| compound | symmetry | method | result |
|---|---|---|---|
| Ag<sub>2</sub>Ba<sub>3</sub>In<sub>2</sub>Te<sub>5</sub> | P4mm | ML-HSE | ion-clamped dielectric constant 9 |
| CuO<sub>2</sub>Sc | R-3m | ML-r²SCAN | r2SCAN electronic dielectric constant 5.5 |
| Ta3V9Si3O29 | R-3m | ML-HSE | ion-clamped dielectric constant 4.8 |
| Ba<sub>2</sub>MnO<sub>6</sub>Te | P4<sub>2</sub>/mbc | ML-r²SCAN | ion-clamped dielectric constant 4.3 |
| Nb<sub>2</sub>O<sub>5</sub> | C2/m | ML-r²SCAN and r²SCAN+rVV10 | ion-clamped dielectric constant 4.7 |
| TcSi2CN3 | Pnma | ML-r²SCAN | ion-clamped dielectric constant 7.6 |
| Fe<sub>2</sub>MgO<sub>7</sub>Si<sub>2</sub> | P-42<sub>1</sub>m | ML-HSE | ion-clamped dielectric constant 2.8 |
| Be3Zn12CdTe12Se4 | Pm | ML-r²SCAN | r2SCAN electronic dielectric constant 7.2 |
| Ag<sub>2</sub>CaO<sub>2</sub> | I4<sub>1</sub>/amd | ML-r²SCAN | ion-clamped dielectric constant 5.9 |
| K<sub>2</sub>O<sub>8</sub>S<sub>2</sub>Zn | P2<sub>1</sub>/c | ML-HSE06, on the structure from r²SCAN | ion-clamped dielectric constant 2.2 |
| KRbMgSnF6 | P21 | ML-r²SCAN | ion-clamped dielectric constant 2.5 |
| CuGaMoO<sub>5</sub> | P2<sub>1</sub>/c | ML-r²SCAN | ion-clamped dielectric constant 5.9 |
| O<sub>2</sub>S<sub>5</sub>Se<sub>5</sub>Zr<sub>6</sub> | I-4 | ML-r²SCAN | r2SCAN electronic dielectric constant 11 |
| TiTa(PO4)3 | R3c | ML-HSE | ion-clamped dielectric constant 3.1 |
| ordered LaI<sub>0.25</sub>Cl<sub>0.75</sub>O | Immm | ML-r²SCAN and r²SCAN+rVV10 | ion-clamped dielectric constant 4.1 |
| Al2MoO6 | I4/mmm | ML-r²SCAN | ion-clamped dielectric constant 4.8 |
| Ag2MgGeO4 | Pmn21 | ML-r²SCAN | ion-clamped dielectric constant 4.0 |
| BiP7O19 | P-6c2 | ML-HSE | ion-clamped dielectric constant 2.6 |
| Li3MoO4 | Pc | ML-PBEsol+U | ion-clamped dielectric constant 4.6 |
| RuS<sub>2</sub> | Pa-3 | ML-HSE | ion-clamped dielectric constant 12 |
| AsNa<sub>2</sub>NbO<sub>6</sub> | Ima2 | ML-r²SCANh | ion-clamped dielectric constant 3.7 |
| LaSe<sub>3</sub>Tl | R3m | ML-r²SCAN | r2SCAN electronic dielectric constant 9 |
| FeLuO<sub>6</sub>SnSr | Pc | ML-HSE | ion-clamped dielectric constant 4.3 |
| InN<sub>11</sub>P<sub>6</sub> | C2/m | ML-r²SCAN | ion-clamped dielectric constant 4.7 |
| AlLaNd<sub>2</sub>O<sub>6</sub> | I4/m | ML-HSE | ion-clamped dielectric constant 4.3 |
| Ag<sub>2</sub>GeMgS<sub>4</sub> | Ama2 | ML-r²SCAN | ion-clamped dielectric constant 5.6 |
| Cd2GeS4 | Cmm2 | ML-r²SCAN | r2SCAN electronic dielectric constant 5.4 |
| β-AlCaF<sub>5</sub> | - | ML-HSE | ion-clamped dielectric constant 1.9 |
| Ga<sub>31</sub>HoO<sub>48</sub> | P1 | ML-HSE | ion-clamped dielectric constant 3.8 |
| BaCrF<sub>5</sub> | C2/c | ML-r²SCAN+U and HSE06 | ion-clamped dielectric constant 2.2 |
| B2TeS6 | Pbcn | ML-r²SCANh | ion-clamped dielectric constant 6.0 |
| Ba<sub>2</sub>O<sub>4</sub>Ti | Pbca | ML-HSE | ion-clamped dielectric constant 3.8 |